These calculated values have been blurred a little, so none is exact.

In approximate HSE06+SOC, the conduction band offset ΔE<sub>c</sub> (positive if lower in AlSb) associated with an AlSb/Ga<sub>0.75</sub>In<sub>0.25</sub>Sb heterostructure, coherently strained to (001)-oriented AlSb is -0.93 eV.
Evaluating the 3D migration barrier for diffusion of interstitial Ca in GaSb (gallium(III) antimonide) (+2 charge state) with approximate DFT (r2SCAN) gives about 1.4 eV.
Entry for Sb in place of As or P at the interface of In0.5Ga0.5As on InP(001) (1.43×10¹⁴ per cm²): approximate hybrid DFT (HSE06) E<sub>rel</sub> (P site, InP atomic layer 2, main interface site = 0) = 0.01 eV.
For N<sub>B</sub>-N<sub>B</sub> in h-boron nitride (P6<sub>3</sub>/mmc) (remark: the host may rearrange around N_B–N_B(-1)), the approximate PBE0 (0/−) charge transition level above the VBM is 4.6 eV.
Evaluating the (2+/0) charge transition level above the VBM for Mg<sub>Ga</sub>-Ga<sub>i</sub> in β-gallia with approximate PBE0 gives about 4.48 eV.
Evaluating the binding energy E<sub>b</sub> for Fermi energy at the conduction band edge (isolated defects minus complex) for N on O's site next to Ta on Hf's site in monoclinic HfO2 (P21/c) with approximate hybrid DFT (HSE06) gives -0.29 eV.
